Learned estimates of DFT results for real and hypothetical materials (not calculations).

We ran ML-r²SCAN on the (112) surface of Ba2RhH5 [#107] and found that its surface energy per unit area is 0.5 J m⁻².